Predictions of a model fitted to DFT for known or invented materials (not calculations).

Q: What does ML-r2SCAN meta-GGA give for a dilute solid solution of indium in Ag [#194]?
A: The enthalpy of solution from the pure element is -0.25 eV.

Task: estimate the ML-r2SCAN meta-GGA result for Y6Hf7Ag6B [#115].
Answer: G 39.6 GPa